Rough figures, taken from calculations and perturbed at random.

[approximate r2SCAN+rVV10 with HSE06 band edges] The valence offset (film less substrate) for a CdTe (110)/LiO (10-12) heterostructure is 1.57 eV.
This section concerns a RbHoSe2 (10-14)/GaSb (110) heterostructure (remark: 4f levels left out), whose valence offset (film less substrate) in approximate r2SCAN+rVV10 with HSE06 band edges is about -1.05 eV.
Checked the approximate r2SCAN+rVV10 with HSE06 band edges valence offset (film less substrate) for an AgCl (111)/Bi2Te3 (0001) heterostructure and got 0.7 eV.
With exchange and correlation described by approximate r2SCAN+rVV10 with HSE06 band edges, the valence offset (film less substrate) for F-43m AlAs(110) on Fm-3m PbSe(100) is -0.39 eV.
Estimated valence offset (film less substrate) for P-62m CaAgAs(10-10) on P63mc CdS(0001)A (approximate r2SCAN+rVV10 with HSE06 band edges): about 1.74 eV.
Density functional theory with approximate r2SCAN+rVV10 with HSE06 band edges puts the valence offset (film less substrate) for a RbAu (110)/InGaSb2 (100) [zincblende (110)] heterostructure at about -0.25 eV.
The approximate r2SCAN+rVV10 with HSE06 band edges functional places the valence offset (film less substrate) for a Ba2ZrS4 (101)/SnSb2Te4 (0001) heterostructure at -1.33 eV.
The valence offset (film less substrate) that approximate r2SCAN+rVV10 with HSE06 band edges assigns to P63/mmc BN(0001) on Pnma GeS(100) is about -1.17 eV.
In this work, the valence offset (film less substrate) for a BaSrTi2O6 (100) [perovskite (110)]/PtO2 (100) heterostructure at the approximate r2SCAN+rVV10 with HSE06 band edges level is -0.7 eV.
The valence offset (film less substrate) that approximate r2SCAN+rVV10 with HSE06 band edges assigns to a CuGaO2 (01-12)/TaRuSb (110) heterostructure is about -0.69 eV.
In the case of Pnnm FeAs2(101) on P4/nmm AgLaOS(001), the valence offset (film less substrate) from approximate r2SCAN+rVV10 with HSE06 band edges is about -0.84 eV.
Within the approximate r2SCAN+rVV10 with HSE06 band edges approximation, the valence offset (film less substrate) for a LaSF (001)/Ta3N5 (001) heterostructure takes the value about -1.6 eV.
For a SrP (10-10)/LiC (101) heterostructure, the valence offset (film less substrate) at the approximate r2SCAN+rVV10 with HSE06 band edges level of theory is 3.3 eV.
Evaluating the valence offset (film less substrate) for Fm-3m CeO2(111) on F-43m BAs(111)B with approximate r2SCAN+rVV10 with HSE06 band edges gives about -2.78 eV.
Within approximate r2SCAN+rVV10 with HSE06 band edges, the valence offset (film less substrate) for a CaF2 (111)/Sb2Te3 (0001) heterostructure comes to -5.18 eV.
The valence offset (film less substrate) that approximate r2SCAN+rVV10 with HSE06 band edges assigns to P-4m2 Ga2AsP(100) [zincblende (110)] on Pnma Ca3SiO(100) is -0.54 eV.
